These calculated values have been blurred a little, so none is exact

compound	symmetry	system	theory	remark	result
α-Al2O3	R-3c	complex of lanthanum substituting for aluminum and substitutional yttrium on the aluminum sublattice	approximate HSE06	-	E_B (neutral) 0.34 eV
Sc2O3	Ia-3	Cl_O–V_O pair carrying total charge +3, bixbyite	approximate r2SCAN	-	migration barrier (in all three dimensions) 2.14 eV
wurtzite AlN	-	Ge on Al's site next to Zn on Al's site	approximate HSE06	-	position of the +1/0 level above the VBM 0.85 eV
α-quartz SiO2	-	C on O's site next to a vacancy of O	approximate HSE06	the host may rearrange around C_O–v_O(+4); C_O–v_O(+4) may not be converged; C_O–v_O(+2) has rearranged away from the named sites; the host may rearrange around C_O–v_O(+2); a lower state of C_O–v_O(+2) may be missing; C_O–v_O(+2) may not be converged	+4/+2 charge-state transition energy above the VBM 0.73 eV
baddeleyite-type HfO2	-	nearest-neighbor pair of Zr substituting for Hf and Ti replacing a Hf atom	approximate HSE06	-	binding energy (positive if they attract) (between neutral defects) -0.35 eV
β-Ga2O3	-	complex of Zn at a Ga site and substitutional Zn on the Ga sublattice	approximate HSE06	-	binding energy for E_F pinned at mid-gap -0.58 eV
monoclinic ZrO2	-	Y substituting for Zr in the first coordination shell of the Y_Zr substitutional defect	approximate HSE06	-	thermodynamic 0/-2 level above the valence band 1.72 eV
4H-SiC	P63mc	Mg_Si substitution next to a carbon atom at an interstitial site	approximate HSE06	Mg_Si–C_i can rearrange into a lower defect	binding energy of the complex formed via Mg_Si(-2) + C_i(+1) → Mg_Si–C_i(-1) 2.23 eV
HfZrO4	Pc	single Ta atom replacing Hf and a single Mg atom replacing Hf on neighbouring sites, an ordered alloy	approximate HSE06	-	charge-conserving binding energy for Mg_Hf(-2) + Ta_Hf(+1) → Mg_Hf–Ta_Hf(-1) 0.74 eV
C	Fd-3m	interstitial Cl atom with charge +1, diamond-cubic	approximate r2SCAN	-	activation energy for migration (in all three dimensions) 0.8 eV
silicon	-	Al(i) [+1]	approximate r2SCAN	-	activation energy for migration (at least along [1 0 -1]) 1.35 eV
bixbyite In2O3	Ia-3	one C atom in place of a host O atom in the first coordination shell of Si occupying one In site	approximate HSE06	C_O–Si_In(+5) has rearranged away from the named sites; C_O–Si_In(+5) may not be converged; C_O–Si_In(+4) has rearranged away from the named sites	ε(+5/+4) referenced to the valence band edge 2.23 eV
zinc-blende GaSb	-	mobile interstitial Mg carrying total charge +2	approximate HSE06	-	rate-limiting migration barrier (in all three dimensions) 0.92 eV
hexagonal La2O3	-	one F atom in place of a host O atom adjacent to a vacancy on the O sublattice	approximate HSE06	-	position of the -1/-2 level above the VBM 4.44 eV
wurtzite GaN	P63mc	B on Ga's site next to Mn on Ga's site	approximate HSE06	-	neutral binding energy -0.03 eV
rutile SnO2	P42/mnm	N at an O site beside Al in place of one Sn atom	approximate HSE06	-	pair binding energy for a Fermi level at the conduction band's bottom -0.17 eV